{"formula": "NiFe2Si2O8", "sg": "#14", "xc": "ML-HSE06", "predicted band gap [eV]": 3.61}
{"formula": "bismuth in platinum at 500 K", "xc": "ML-r2SCAN", "free energy of segregation to grain boundaries [eV]": -0.73}
{"formula": "Sc on amorphous SiO2", "xc": "ML-r2SCAN", "remark": "a learned potential made the glass; this method failed a lab check", "effective work function [eV]": 3.33}
{"formula": "LaGaO3/K0.5Na0.5Ta0.25Nb0.75O3 heterojunction, coherently strained to (001)-oriented PbZr0.5Ge0.5O3", "xc": "an ML model of a dielectric-dependent hybrid + spin-orbit coupling", "remark": "this method failed a lab check", "electron barrier from the first layer into the second [eV]": -2.30}
{"formula": "cubic Rb3AuO(110) grown on cubic GaAs(110)", "xc": "ML-r2SCAN+rVV10 with HSE06 band edges", "valence offset (film less substrate) [eV]": 0.64}
{"formula": "a-SiO2/a-HfO2 (oxide layer: 50% Ac + 50% Bi)", "xc": "ML-r2SCAN", "remark": "a learned potential made the glass; this method failed a lab check; the HfO2 is largely crystalline", "threshold shift [V]": -0.757}
{"formula": "AlIn8GaN10", "sg": "#176", "xc": "ML-HSE06", "predicted band gap [eV]": 1.16}
{"formula": "Ba2HoAsO6", "sg": "Fm-3m", "xc": "ML-HSE06", "remark": "4f levels left out", "predicted band gap [eV]": 5.40}
{"formula": "C4H6Ag2Mo4Cl6O13", "sg": "P-1", "xc": "ML-r2SCAN+rVV10", "hole mass [m_e]": 12.2}
{"formula": "GaRh–a-HfO2 interface", "xc": "ML-r2SCAN", "remark": "a learned potential made the glass", "unrelaxed work of separation [J/m²]": 1.10}
{"formula": "rhenium in aluminum at 750 K", "xc": "ML-r2SCAN", "free energy of segregation to grain boundaries [eV]": -0.29}
{"formula": "Ti3Mn3In", "sg": "Fd-3m", "xc": "ML-r2SCAN", "bulk modulus [GPa]": 82}
{"formula": "BaFe2GeSe6(0001) slab", "sg": "#145", "case": "from the bulk band edges", "xc": "ML-r2SCAN", "ionization potential [eV]": 5.23}
{"formula": "CsRb4SnP3", "sg": "#14", "xc": "ML-r2SCAN+rVV10", "electron effective mass [m_e]": 0.36}
{"formula": "Sr3BSbP2(100) slab", "sg": "#19", "xc": "ML-r2SCAN+rVV10", "ionization potential [eV]": 3.70}
{"formula": "Ru5Mn3", "sg": "#140", "xc": "ML-r2SCAN+rVV10", "shear modulus [GPa]": 110}
{"formula": "F-43m BeSe(110) on Fm-3m RbH(110), fit 3", "xc": "ML-r2SCAN+rVV10 with HSE06 band edges", "valence offset (film less substrate) [eV]": 0.27}
{"formula": "orthorhombic Pd2B(101) on a monoclinic CaTiSiO5(100) substrate", "xc": "ML-r2SCAN+rVV10 with HSE06 band edges", "remark": "this method failed a lab check", "electron barrier [eV]": 0.80}
{"formula": "Na3La2CeS6", "sg": "#12", "xc": "ML-HSE06", "predicted band gap [eV]": 2.95}
{"formula": "VN/InGaP2(001) metal-semiconductor junction", "xc": "ML-r2SCAN", "interface energy [J/m²]": 0.78}
{"formula": "cubic NaF(100) grown on monoclinic TaON(100)", "xc": "ML-r2SCAN+rVV10 with HSE06 band edges", "valence offset (film less substrate) [eV]": -2.40}
{"formula": "InBAsP", "sg": "#24", "case": "selenium at an interstitial site", "xc": "an ML model of the study of a defect (r2SCAN, against HSE06's band edges)", "remark": "further charges may be stable", "defect's formation energy in mid-gap, under the growth that favours it [eV]": 3.70}
{"formula": "Rh2CoAl2B2(111) slab", "sg": "#65", "xc": "ML-r2SCAN", "surface energy [J/m2]": 1.68}
{"formula": "hexagonal Hf(10-11)/orthorhombic K2S3(100) junction, coincidence cell 2", "xc": "ML-r2SCAN+rVV10", "remark": "this method failed a lab check", "work of separation [J/m²]": 3.29}
{"formula": "C16H14O2", "sg": "#4", "case": "hydrogen-on-carbon antisite defect", "xc": "ML-HSE06", "remark": "further charges may be stable", "transition level above valence band (0/-1) [eV]": 2.32}
{"formula": "Cs2Na2Ti2Se3S3", "sg": "#63", "xc": "ML-r2SCAN", "electron effective mass [m_e]": 1.46}
{"formula": "body-centered tetragonal In(101) on a tetragonal Cu2CdSnS4(001) substrate", "xc": "ML-r2SCAN+rVV10 with HSE06 band edges", "remark": "this method failed a lab check", "electron barrier [eV]": 0.03}
{"formula": "alpha-aluminum", "case": "Au at infinite dilution", "xc": "ML-r2SCAN", "heat of solution from its element [eV]": -0.47}
{"formula": "Na8SnO6(0001) slab", "sg": "#148", "xc": "ML-r2SCAN", "ionization potential [eV]": 2.95}
{"formula": "tantalum diboride", "sg": "#6", "xc": "ML-r2SCAN", "bulk modulus [GPa]": 303}
{"formula": "LaUO2I2(110) slab", "sg": "#99", "xc": "ML-r2SCAN", "ionization potential [eV]": 2.93}
{"formula": "CsSc2Zr5N8", "sg": "#187", "xc": "ML-r2SCAN+rVV10", "formation energy [eV/atom]": -1.90}